A fitted model's guesses for real and hypothetical materials (not first-principles results)

crystal & space group & functional & reflectivity at 633 nm [%] \\
\hline
BaYbZnP2 & Fmmm, #69 & ML-r²SCAN+rVV10 & 29.2 \\
Sr2Sn2AsP & P4mm & ML-r²SCAN+rVV10 & 43.7 \\
La2Ga4Al & I4/mmm, #139 & ML-r²SCAN & 60.3 \\
Sc5As2Ir5Au & I4mm, #107 & ML-r²SCAN & 52.2 \\
Ba7Ca12Sn3Pt2Au3 & I-4m2, #119 & ML-r²SCAN & 51.0 \\
Nb2NiPt & P4/mmm, #123 & ML-r²SCAN & 66.7 \\
W3Se4 & Cmmm, #65 & ML-r²SCAN & 38.3 \\
InAu2 & P6_3/mmc, #194 & ML-r²SCAN & 75.3 \\
Co4CuNi19Sn6 & Fmmm, #69 & ML-r²SCAN & 63.5 \\
Au8Ag2Mn & C2/m, #12 & ML-r²SCAN & 79.4 \\
Sc3Pd4Sn & Im-3m, #229 & ML-r²SCAN & 51.6 \\
Mg3ZrCu4 & Im-3m & ML-r²SCAN & 63.1 \\